{"compound": "Mg3ScAs3", "space_group": "R-3", "method": "ML-r2SCAN+rVV10", "AU": 0.195}
{"compound": "Ga2PtBa", "space_group": "Cmcm", "method": "ML-r2SCAN", "AU": 1.24}
{"compound": "Ti5Ge3Sb", "space_group": "P63/mcm", "method": "ML-r2SCAN", "AU": 0.054}
{"compound": "NdCr12", "space_group": "I-4m2", "method": "ML-r2SCAN", "AU": 0.137}
{"compound": "InHgPSe", "space_group": "R3m", "method": "ML-r2SCAN+rVV10", "AU": 0.97}
{"compound": "ReSr2LiS6", "space_group": "P21/c", "method": "ML-r2SCAN", "AU": 0.63}
{"compound": "ScBr4", "space_group": "P4/mcc", "method": "ML-r2SCAN+rVV10", "AU": 2.55}
{"compound": "ZnCuMnP2", "space_group": "P21", "method": "ML-r2SCAN", "AU": 0.40}
{"compound": "AlCu4Pr", "space_group": "F-43m", "method": "ML-r2SCAN", "AU": 0.187}
{"compound": "Rh6RuCr", "space_group": "P4/mmm", "method": "ML-r2SCAN", "AU": 0.30}
{"compound": "SnMo5C2", "space_group": "Immm", "method": "ML-r2SCAN", "AU": 0.44}
{"compound": "AcErO3", "space_group": "Pnma", "method": "ML-r2SCAN", "AU": 0.107}
{"compound": "TiH4Pd2S2O14", "space_group": "P1", "method": "ML-r2SCAN+rVV10", "AU": 1.62}
{"compound": "In6PdBa", "space_group": "P4/mmm", "method": "ML-r2SCAN", "AU": 0.076}
{"compound": "Ca2Cu4Zn3Sn", "space_group": "P-4m2", "method": "ML-r2SCAN", "AU": 1.34}
{"compound": "Sb10Se3", "space_group": "R-3m", "method": "ML-r2SCAN+rVV10", "AU": 2.65}
{"compound": "Nb2MnTe2O10", "space_group": "P-1", "method": "ML-r2SCAN+U", "AU": 0.89}
{"compound": "Co5GdLaGe4", "space_group": "R3m", "method": "ML-r2SCAN", "AU": 0.36}
{"compound": "Sc2Y4As3S8", "space_group": "P21/m", "method": "ML-r2SCAN+rVV10", "AU": 0.49}
{"compound": "Zn6Tm3Ba3Si4", "space_group": "Cmcm", "method": "ML-r2SCAN", "AU": 0.32}
{"compound": "Ga2PtY8", "space_group": "I-42m", "method": "ML-r2SCAN", "AU": 0.68}
{"compound": "Ga3MgSc5", "space_group": "P63/mcm", "method": "ML-r2SCAN", "AU": 0.160}
{"compound": "NiCuP4O12", "space_group": "C2", "method": "ML-r2SCAN+U", "AU": 0.81}
{"compound": "YZnSi", "space_group": "I4/mmm", "method": "ML-r2SCAN", "AU": 0.32}
{"compound": "RbSiF5", "space_group": "C2/c", "method": "ML-r2SCAN", "AU": 6.3}
{"compound": "Mn2TiO6", "space_group": "C2/c", "method": "ML-r2SCAN", "AU": 0.86}
{"compound": "Co8Sc6Y3Si6Ge6", "space_group": "Pmmm", "method": "ML-r2SCAN", "AU": 0.092}
{"compound": "Re3SiN4", "space_group": "Pm-3m", "method": "ML-r2SCAN", "AU": 1.32}
{"compound": "V2PtBaO8", "space_group": "P-3m1", "method": "ML-r2SCAN", "AU": 1.04}
{"compound": "AlMoSi4", "space_group": "Immm", "method": "ML-r2SCAN", "AU": 0.33}
{"compound": "La3I2Au4", "space_group": "C2/m", "method": "ML-r2SCAN", "AU": 1.40}
{"compound": "MnMgBi2O6", "space_group": "R3", "method": "ML-r2SCAN+U", "AU": 0.85}